Estimated by a model fitted to DFT

Q: What does ML-predicted HSE06 give for Lu on Hf's site next to interstitial O in m-HfO2 (remark: shallow levels aren't counted)?
A: The transition level above valence band (+2/+1) is 0.26 eV.

Task: estimate the surrogate r2SCAN result for Sr hopping via vacancies in SiC (space group F-43m) (3C, on Si's site, paired with a vacancy of Si, charge -4).
Answer: migration energy 4.4 eV

Q: What does estimated HSE06 give for the nearest-neighbour configuration of one B atom in place of a host Al atom and Ta substituting for Al in α-Al2O3 (remark: shallow levels aren't counted)?
A: The ε(+2/+1) above the valence band maximum is 4.78 eV.

Q: What does estimated HSE06 give for Be on Zr's site next to interstitial Cu in monoclinic ZrO2 (remark: shallow levels aren't counted)?
A: The location of ε(-1/-3) above the valence band edge is 5.07 eV.

Task: estimate the ML-predicted HSE06 result for the nearest-neighbour configuration of Cu at an interstitial site and Y at a site normally held by Si in alpha-quartz SiO2 (space group P3221).
Answer: stabilization energy of the pair in Y_Si(-1) + Cu_i(-1) → Y_Si–Cu_i(-2) -0.05 eV

Q: What does ML-estimated HSE06 give for the nearest-neighbour pair of a single F interstitial and substitutional Ti on the Ga site in wurtzite GaN (space group P63mc)?
A: The binding energy at E_F = mid-gap is 0.97 eV.